Task: estimate the ML-r2SCAN meta-GGA result for La2ZnZrO6 (space group P21/c).
Answer: modulus of elasticity in shear 62 GPa

Q: What does ML-HSE06 hybrid DFT give for Cu₂MgF₆ (space group C2/m, #12)?
A: The high-frequency relative permittivity is 2.27.